# ML estimates

The (201) surface of Ce6SiMoN2 in P4/mbm was studied in ML-r2SCAN, where its surface energy equals 1.1 J/m^2.

Within ML-r2SCAN, Nb5Si3 on GaAs(110) is found to have an interfacial energy γ of 1.2 J/m^2.

Within ML-HSE06 on a learned potential's paths, N vacancy migration in cubic magnesium nitride (ion charge: -3, path: the easiest) is found to have a migration barrier of 2.3 eV.

The (110) surface of Sc2Hf4TaN8 in I4/mmm was studied in ML-r2SCAN, where its work function Φ equals 2.3 eV.